Estimated by a model fitted to DFT

Within ML-r2SCAN+rVV10, a ZnSb2O6(101) [P42/mnm]/MgTa2O6(101) [P42/mnm] stack is found to have a work of separation of 3.38 J m-2.

Li(110) on PdSi(111) was studied in ML-r2SCAN+rVV10 (remark: this method has passed no lab check, and failed one on pairs that react), where its work of separation equals 2.34 J m-2.

Within ML-r2SCAN+rVV10, a SrGa4(112) [I4/mmm]/Ni3Sn4(001) [C2/m] stack is found to have a work of separation of 1.49 J m-2.

R-3m CaCN2(11-20) on Fm-3m NiO(100) was studied in ML-r2SCAN+rVV10, where its work of separation equals 0.9 J m-2.

Within ML-r2SCAN+rVV10, Zr(0001) on TaN(110) (rock salt structure) (remark: this method has passed no lab check, and failed one on pairs that react) is found to have a work of separation of 4.33 J m-2.

an YH2(110) [Fm-3m]/BaZrO3(110) [Pm-3m] stack was studied in ML-r2SCAN+rVV10 (remark: this method failed a lab check: work of separation), where its work of separation equals 1.36 J m-2.

Pnma PtSi(100) on P42/mnm MnF2(101) was studied in ML-r2SCAN+rVV10 (remark: this method failed a lab check: work of separation), where its work of separation equals 0.94 J m-2.

Within ML-r2SCAN+rVV10, W(110) on GeO2(100) (rutile structure) (remark: this method failed a lab check: a work of adhesion's change between two substrates) is found to have a work of separation of 2.82 J m-2.

a C(100) [Fd-3m]/Cs2HgO2(101) [I4/mmm] stack was studied in ML-r2SCAN+rVV10, where its work of separation equals 0.65 J m-2.

Within ML-r2SCAN+rVV10, an Au(111) [Fm-3m]/YbPd(111) [Pm-3m] stack is found to have a work of separation of 2.68 J m-2.

a CoPt(001) [P4/mmm]/CuAlTe2(001) [I-42d] stack was studied in ML-r2SCAN+rVV10 (remark: this method failed a lab check: work of separation), where its work of separation equals 2.35 J m-2.

a CoPt(001) [P4/mmm]/ZnSe(111)A [F-43m] stack was studied in ML-r2SCAN+rVV10 (remark: this method failed a lab check: work of separation), where its work of separation equals 1.95 J m-2.

Within ML-r2SCAN+rVV10, a LiGa(111) [Fd-3m]/GaP(111)A [F-43m] stack (remark: this method failed a lab check: work of separation) is found to have a work of separation of 1.36 J m-2.

Fm-3m Ca(110) on Pm-3m KZnF3(110) was studied in ML-r2SCAN+rVV10 (remark: this method failed a lab check: work of separation), where its work of separation equals 1.95 J m-2.

Within ML-r2SCAN+rVV10, an IrF3(01-12) [R-3c]/BaMoO4(101) [I41/a] stack is found to have a work of separation of 0.48 J m-2.

Cr(110) on PdSi(111) (MnP structure) was studied in ML-r2SCAN+rVV10 (remark: this method has passed no lab check, and failed one on pairs that react), where its work of separation equals 3.55 J m-2.

an YPt2(111) [Fd-3m]/CdTe(111)B [F-43m] stack was studied in ML-r2SCAN+rVV10 (remark: this method failed a lab check: work of separation), where its work of separation equals 1.91 J m-2.

Within ML-r2SCAN+rVV10, Sc(0001) on HfO2(001) (baddeleyite structure) (remark: this method failed a lab check: a work of adhesion's change between two substrates) is found to have a work of separation of 2.53 J m-2.

a Pt3Ge(112) [I4/mcm]/TiRu(100) [Pm-3m] stack was studied in ML-r2SCAN+rVV10, where its work of separation equals 5.36 J m-2.

a FeCo(110) [Pm-3m]/ZrSi(010) [Cmcm] stack was studied in ML-r2SCAN+rVV10, where its work of separation equals 3.89 J m-2.

Within ML-r2SCAN+rVV10, Pd(111) on V-terminated V3Si(111) (remark: this method has passed no lab check, and failed one on pairs that react) is found to have a work of separation of 4.61 J m-2.

Immm CsS(011) on Pnma CaSnO3(100) was studied in ML-r2SCAN+rVV10, where its work of separation equals 0.51 J m-2.

a LaPb3(111) [Pm-3m]/TiTe2(0001) [P-3m1] stack was studied in ML-r2SCAN+rVV10, where its work of separation equals 0.63 J m-2.

Within ML-r2SCAN+rVV10, a BaSnO3(100) [Pm-3m]/KF(100) [Fm-3m] stack is found to have a work of separation of 0.87 J m-2.